{"compound": "titanium aluminum zinc silicide (Ti2Al3Zn5Si30)", "space_group": "Imm2, No. 44", "method": "ML-r2SCAN", "imaginary part of the interband dielectric function at 1 eV": 9.3}
{"compound": "CrLa6Ge2Te14", "space_group": "P21, No. 4", "system": "(001) surface plane, from the bulk band edges", "method": "ML-r2SCAN", "EA [eV]": 4.23}
{"compound": "SrZnGa2S5", "space_group": "R-3c", "system": "at 300 K", "method": "ML-r2SCAN", "v_median of heat-carrying phonons [km/s]": 2.16}
{"compound": "hexagonal ScB2(10-11)/cubic Rb2SnCl6(100)", "method": "ML-r²SCAN+rVV10", "interface dipole Δ [eV]": 0.47}
{"compound": "gallium palladium bromide (Ga2PdBr8)", "space_group": "C2/c, No. 15", "method": "ML-r²SCAN+U+rVV10", "F_vib(1000 K) [meV/atom]": -507}
{"compound": "K3SbO4", "space_group": "Pnma", "method": "ML-r²SCAN+rVV10", "c-axis hole effective mass [m_0]": 13.7}
{"compound": "Sc6Ni5Ge", "space_group": "R-3m", "method": "ML-r2SCAN", "hydrostatic bulk modulus [GPa]": 111}
{"compound": "potassium sodium lanthanum bromide (K2NaLaBr6)", "space_group": "Fm-3m, No. 225", "method": "ML-r²SCAN+rVV10 shifted to the HSE06 gap", "RI (long-wavelength limit)": 1.68}
{"compound": "Mg3Zn2HgTe6", "space_group": "P2/m", "method": "ML-r²SCAN+rVV10", "ZPE [meV/atom]": 24.1}
{"compound": "Ga2PtAg5", "space_group": "Fm-3", "method": "ML-r2SCAN", "R(633 nm) [%]": 70.7}
{"compound": "Mn-Zn-Hf compound MnZnHf4", "space_group": "C2/m, No. 12", "method": "ML-r2SCAN", "second-order elastic constant C13 [GPa]": 71}
{"compound": "Ta4W", "space_group": "I4/m", "method": "ML-r2SCAN", "CIELAB lightness": 73.7}